Estimates from a network trained on simulations for known or invented materials.

amorphous Se0.46Te0.34Ge0.11S0.09 / ML-r²SCAN (remark: a learned potential made the glass) / static relative permittivity εr: 16
V3Tc gate on Al2O3 / ML-r²SCAN (remark: a learned potential made the glass) / work of separation with slabs frozen at the interface geometry: 2.8 J/m^2
AuMg2Ni (space group #131) / ML-r²SCAN / modulus of rigidity: 36 GPa
amorphous Zr0.74B0.13Si0.09Cr0.04 / ML-r²SCAN (remark: a learned potential made the glass; the modulus is about 15% above a fully relaxed glass's) / Young modulus: 91 GPa
C40GeSi39 (space group #156) / ML-r²SCAN / modulus of rigidity: 204 GPa
Ni4B3/GaN(000-1) Schottky contact / ML-r2SCAN with HSE06 band edges (remark: this method failed a lab check) / Schottky barrier Φn: 0.4 eV
ZrO2(101) (tetragonal zirconia type)–K(110) interface / ML-r2SCAN+rVV10 with HSE06 band edges / Schottky barrier Φn: 0.4 eV
Al-terminated γ-LiAlO2-structured LiAlO2(101)–Ti(0001) interface / ML-r2SCAN+rVV10 with HSE06 band edges / Schottky barrier Φn: 2.3 eV
monolayer Bi2Se3 on CuZn(110) / ML-r2SCAN+rVV10 / unrelaxed interfacial cleavage energy: 1.0 J/m^2
amorphous Si73Sc23Y4 oxynitride with 38% N / ML-HSE06 (remark: a learned potential made the glass) / estimated band gap including tail states: 4.2 eV
BiHfZr (space group #129), (001)-oriented surface / an ML model of the study of adsorption in HSE06+D4 (starting from r2SCAN's structures) / HSE06+D4 adsorption energy of carbon: 3.4 eV
Ba2Ag6P3 (space group P-62m) / ML-r²SCAN / bulk elastic modulus: 62 GPa
β-Al0.75Ga1.25O3–β-In0.25Ga1.75O3 heterointerface on β-Al0.5Ga1.5O3(−201) / an ML model of a dielectric-dependent hybrid + spin-orbit coupling (remark: this method failed a lab check) / valence band offset Ev(β-Al0.75Ga1.25O3) − Ev(β-In0.25Ga1.75O3): -0.3 eV
Cu2PS4 (space group #121) / ML-r²SCAN / plasma frequency: 2.0 eV
MgNi2O4 (space group #74) / ML-r2SCANh / ε_inf: 5.8
O7TiV2 (space group #33) / ML-HSE06 / estimated band gap Eg: 3.5 eV
Sb(01-12)/BiOI monolayer junction / ML-r2SCAN+rVV10 / unrelaxed interfacial cleavage energy: 0.3 J/m^2
Zr-terminated aluminium diboride-structured ZrB2(0001)–Ta(110) interface / ML-r2SCAN+rVV10 (remark: this method failed a lab check) / work of separation (WoS): 4.5 J/m^2
V in Ru at 600 K / ML-r²SCAN / grain boundary segregation free energy: -0.2 eV
bilayer VPS4 / ML-r2SCAN+rVV10 (remark: this method failed a lab check) / interlayer separation energy: 0.25 J/m^2
tetragonal BaTe3(100) deposited on tetragonal AlInAs2(100) [zincblende (110)] / ML-r2SCAN+rVV10 (remark: this method failed a lab check) / work of interfacial separation: 0.6 J/m^2
GaAs–MgS0.875Te0.125 heterointerface on GaAs(001) / ML-HSE06 + spin-orbit coupling (remark: this method failed a lab check) / conduction band offset Ec(MgS0.875Te0.125) − Ec(GaAs): 0.5 eV
palladium (space group #225), dilute limit of Ru doping / ML-r²SCAN / solution energy referenced to the solute's elemental chemical potential: 0.5 eV
Ru(0001) on BeO(11−20) (wurtzite structure) / ML-r2SCAN+rVV10 with HSE06 band edges / Schottky barrier Φn: 5.3 eV